- MnFe3Si6 (Pbcn): ML-DFT-r2SCAN K0 192 GPa
- Rb₂KAt₃ (P3̄m1): ML-r2SCAN+rVV10 K0 11.9 GPa